Estimates, from a fitted model

# ML-estimated refractive index
RbLaSi2O6, 1.66
Rb2SiCu3F12, 1.42
FeS2O5, 1.71
Nb₄BiHO₁₂, 2.43
Nb₀.₂Ta₀.₈BO₄, 2.20
ClF₅ (chlorine pentafluoride), 1.48